The following values are all machine-learning estimates of the named functional's results, rather than calculations or measurements. Some random noise has been added.

Based on surrogate HSE06 hybrid DFT, the pairing energy (neutral defects, positive = bound) for a Ta–Ba defect pair (Ta_{i}–Ba_{Ge}) in zinc-blende SiGe (an ordered alloy) is estimated at 2.39 eV.
The short answer is that the surrogate HSE06 hybrid DFT sequential binding energy (energy with which the preformed neutral cluster holds one further neutral interstitial) for the Co_i defect added to the InV cluster in diamond cubic Si is about 2.61 eV.
Surrogate HSE06 hybrid DFT predicts the association energy for neutral pair from neutral constituents (energy cost of separating the pair) for Ru on Ge's site next to Sn on Si's site in zinc-blende SiGe (F-43m, an ordered alloy) to be -0.1 eV.
Here the capture energy (drop in energy on adding one neutral interstitial to the neutral cluster) for a vacancy decorated with four B on adjacent substitutional sites in diamond cubic Si (Fd-3m) after capturing the F interstitial is given by surrogate HSE06 hybrid DFT as 2.8 eV.
Result for interstitial Ru next to interstitial S in zinc-blende SiGe (F-43m, an ordered alloy), surrogate HSE06 hybrid DFT level, association energy (neutral defects, energy cost of separating the pair): 0.8 eV.
For reference, the surrogate HSE06 hybrid DFT interstitial binding energy (relative to the existing neutral cluster and a distant neutral interstitial, positive if bound) for the Cr_i defect bound to the vacancy-dopant cluster In3V in Ge (germanium) is about 2.1 eV.
For the Fe–Se complex (Fe_{i}–Se_{Si}) in zinc-blende Si0.5Ge0.5 (#216, an ordered alloy), we find the surrogate HSE06 hybrid DFT binding energy for neutral defects (energy cost of separating the pair) to be 0.37 eV.
In the surrogate HSE06 hybrid DFT description of Bi on Ge's site next to C on Ge's site in diamond-cubic Ge (Fd-3m), the binding energy E_b for neutral defects (positive = bound) is about 0.52 eV.
According to surrogate HSE06 hybrid DFT, the Eb for neutral pair from neutral constituents (energy cost of separating the pair) for a C–Ti defect pair (C_Si–Ti_i) in Si equals 0.4 eV.
Within the surrogate HSE06 hybrid DFT approximation, the E_b (neutral defects, positive if bound) for a pair made of a platinum interstitial and a substitutional scandium atom in Si-I takes the value about 2.98 eV.
For reference, the surrogate HSE06 hybrid DFT association energy (isolated defects minus complex) for neutral pair from neutral constituents for the complex formed by a H interstitial defect and Si on a lattice site in diamond-cubic germanium is about 0.4 eV.
For the pair binding energy (energy released on pairing) for neutral pair from neutral constituents for O on Si's site next to interstitial H in zinc-blende SiGe (F-43m, an ordered alloy), the surrogate HSE06 hybrid DFT value is about 2.0 eV.
Next is a vacant site bordered by one Al and two Se in substitutional positions in diamond-cubic germanium (Fd-3m), where surrogate HSE06 hybrid DFT puts the full dissociation energy (cost of separating the cluster into a vacancy and individual dopants, all neutral) at about 5.4 eV.
